Rough figures, taken from calculations and perturbed at random

At the approximate HSE06 level, S on C's site next to interstitial F in 4H-SiC (P63mc) shows a charge-state transition level (+1/0) under the CBM of 0.62 eV.
At the approximate HSE06 level, a N vacancy next to Sc incorporated on the Al sublattice (V_{N}–Sc_{Al}) in wurtzite aluminum nitride shows a charge-state transition level (0/-1) under the CBM of 1.24 eV.
At the approximate HSE06 level, Ti incorporated on the Hf sublattice next to F incorporated on the O sublattice (Ti_{Hf}–F_{O}) in zircon-type hafnium silicate shows a charge-state transition level (0/-1) under the CBM of 1.21 eV.
According to approximate HSE06, Ge on Al's site next to a vacancy of O in α-Al2O3 (R-3c) (remark: Ge_Al–v_O can rearrange into a lower defect) has a charge-state transition level (0/-1) under the CBM of 2.3 eV.